Estimates, from a fitted model

# ML-estimated static dielectric constant ε_s; ML-estimated ΔH_f [eV atom⁻¹]; ML-estimated band gap [electron volts]; ML-estimated highest phonon frequency [cm⁻¹]; ML-estimated melting point [kelvin]
B8Li3S18Sr3Y: 9 -1.16 3.24 925 1055
GdCCl7: 5.1 -1.39 5.12 901 488
Ca3H2CSeO8: 9 -2.20 5.21 2123 1152
Al8Ba3Ca2GeO19: 10 -3.33 5.92 947 1942
gadolinium iridium sulfide Gd2Ir2S7: 16 -1.31 1.30 386 1707
Al1.49ZnGa0.51O4: 9 -2.85 5.89 753 2066
strontium copper rhenium oxide Sr4CuRe2O12: 22 -2.40 1.84 878 1655
sodium silver tungsten sulfide NaAgW3S8: 13 -0.74 1.06 457 1305
HoMn2O5: 19 -2.67 1.42 743 1917
NbO12PrSr4Ti2: 68 -3.41 3.27 820 2252
lanthanum tin copper oxide La2SnCuO6: 20 -2.70 2.00 667 1998
Ba0.9Sc0.1S0.96: 13 -2.38 3.16 244 2132
AlBeGeHO5: 7.1 -2.52 6.38 1773 1520
CoS7Si2Sr2: 9 -1.39 2.61 591 1399
Sm3SeS6Cl3: 12 -1.77 2.13 439 1167
AlGa3Sb4: 15 -0.24 0.97 324 1000
sodium calcium aluminum fluoride NaCa2AlF8: 7.9 -3.97 11.23 587 1195
Ge3HgO14V4: 18 -2.13 1.92 924 1559
Ba4Mn3V2Te3O21: 15 -2.32 2.10 870 1465
Rb3Ti2Br12: 9 -1.60 1.51 283 692
Ca3Cu5H3O27V7: 10 -2.13 1.98 1492 1252
calcium strontium niobium oxide Ca3SrNb2O9: 23 -3.23 4.06 806 2178
Cu2Ge2O7Zn: 9 -1.55 2.99 852 1531
dysprosium osmium tantalum oxide DyOsTaO6: 22 -2.66 0.87 820 1920